# ML estimates (not first-principles results)

At the ML-r2SCAN+rVV10 level, the K₂Sn₃Br₈ (110) surface (space group C2/m, No. 12) shows a γ_surf of 0.16 J/m^2.